Surrogate-model predictions

According to surrogate r²SCAN+rVV10, LaGaO₃(001) [Pnma] covered by CuS₂(110) [Pa3̄] (remark: this method failed a lab check: work of separation) has a W_sep of 0.9 J m-2. According to surrogate r²SCAN+rVV10, TiB(001) [Pnma] covered by ZrB₁₂(111) [Fm3̄m] has a W_sep of 5 J m-2. According to surrogate r²SCAN+rVV10, a V(110)/OsO₂(101) stack (remark: this method has passed no lab check, and failed one on pairs that react) has a W_sep of 5.8 J m-2. According to surrogate r²SCAN+rVV10, CsH(110) [Fm3̄m] covered by TaSb₂(201̄) [C2/m] (remark: this method failed a lab check: work of separation) has a W_sep of 0.6 J m-2. At the surrogate r²SCAN+rVV10 level, BaZrO₃(100) [Pm3̄m] covered by MoTe₂(0001) [P6₃/mmc] shows a W_sep of 0.5 J m-2. According to surrogate r²SCAN+rVV10, Mg(0001) on Mo2N(100) (anti-anatase structure) (remark: this method has passed no lab check, and failed one on pairs that react) has a W_sep of 2.3 J m-2. At the surrogate r²SCAN+rVV10 level, AlSb(110) [F4̄3m] covered by BaF₂(110) [Fm3̄m] shows a W_sep of 1 J m-2. According to surrogate r²SCAN+rVV10, Ti₅Se₄(110) [I4/m] covered by TiSi₂(010) [Cmcm] has a W_sep of 2.2 J m-2.